| Formula | Symmetry | Functional | Mean electron effective mass [electron masses] |
|---|---|---|---|
| ZnMnO2 | C2/m | ML-r²SCAN+U | 0.31 |